Surrogate-model predictions

Formula  Symmetry  System  Method  Remark  Result
diamond (carbon)  -  potassium-beryllium pair (K_i–Be_C)  ML-predicted HSE06 hybrid DFT  shallow levels aren't counted  acceptor ionization energy (0/−) 1.62 eV
zircon-type ZrSiO4  -  zirconium–silicon divacancy (V_Zr–V_Si)  surrogate HSE06 hybrid DFT  shallow levels aren't counted  E(+/0) - E_VBM 0.93 eV
monoclinic gallia  -  lithium-barium pair (Li_i–Ba_Ga)  estimated HSE06 hybrid DFT  -  E_bind for Ba_Ga′ + Li_i^• ⇌ (Ba_Ga-Li_i)^× (positive = bound) 0.7 eV
zinc-blende GaAs  F-43m  Cu on Ga's site next to interstitial K  ML-estimated HSE06 hybrid DFT  -  E_bind for neutral pair from neutral constituents (positive = bound) 1.71 eV
corundum (aluminium oxide)  -  oxygen-tungsten pair (O_i–W_Al)  estimated HSE06 hybrid DFT  -  E_bind for W_Al^• + O_i′ ⇌ (W_Al-O_i)^× (positive = bound) 2.72 eV
HfO2  Pca21  Mo on Hf's site next to interstitial Na  ML-HSE06 hybrid DFT  -  E_bind for neutral pair from neutral constituents (positive = bound) 1.58 eV
zinc-blende indium(III) phosphide  F-43m  carbon-tungsten pair (C_i–W_In)  ML-estimated HSE06 hybrid DFT  -  E_bind for W_In^• + C_i^× ⇌ (W_In-C_i)^• (positive = bound) 1.35 eV
α-quartz silicon dioxide  -  magnesium-potassium pair (Mg_Si–K_Si)  surrogate HSE06 hybrid DFT  -  E_bind for K_Si′ + Mg_Si^× ⇌ (K_Si-Mg_Si)′ (positive = bound) 4.35 eV
rhombohedral LaAlO3  R-3c  Re on Al's site next to Ta on Al's site  surrogate HSE06 hybrid DFT  -  E_bind for Re_Al^× + Ta_Al^• ⇌ (Re_Al-Ta_Al)^• (positive = bound) 0.56 eV
bixbyite indium sesquioxide  -  potassium-copper pair (K_i–Cu_In)  estimated HSE06 hybrid DFT  -  E_bind for Cu_In^• + K_i^• ⇌ (Cu_In-K_i)^•• (positive = bound) 0.08 eV
fcc gold  -  vacancy-mediated cobalt diffusion on the gold sublattice  ML-r2SCAN meta-GGA  -  migration barrier 0.65 eV
zinc-blende ZnSe  -  vacancy-phosphorus pair (V_Se–P_Zn)  surrogate HSE06 hybrid DFT  shallow levels aren't counted  E(3+/+) - E_VBM 0.7 eV
4H-silicon carbide  -  titanium-chlorine pair (Ti_C–Cl_C)  surrogate HSE06 hybrid DFT  -  E_bind for Cl_C^• + Ti_C^× ⇌ (Cl_C-Ti_C)^• (positive = bound) 0.6 eV
cubic yttrium oxide  -  Cu atom occupying an Y lattice site neighboring a Mn atom occupying an Y lattice site  surrogate HSE06 hybrid DFT  shallow levels aren't counted  E(+/0) - E_VBM 1.28 eV
rutile germanium oxide  -  iron-titanium pair (Fe_i–Ti_Ge)  estimated HSE06 hybrid DFT  -  E_bind for Ti_Ge^× + Fe_i^••• ⇌ (Ti_Ge-Fe_i)^••• (positive = bound) 0.19 eV
alpha-gallium(III) nitride  -  yttrium-barium pair (Y_Ga–Ba_Ga)  ML-estimated HSE06 hybrid DFT  -  E_bind for Ba_Ga^• + Y_Ga^× ⇌ (Ba_Ga-Y_Ga)^• (positive = bound) 0.17 eV